ML estimates for known or invented materials:

B2TeO6 (#150) by ML-DFT-r2SCAN => frequency of the most intense IR-active phonon 1198 1/cm
CaPtGa (#62) by ML-DFT-r2SCAN => phonon zero-point energy E_ZP 25.1 meV atom⁻¹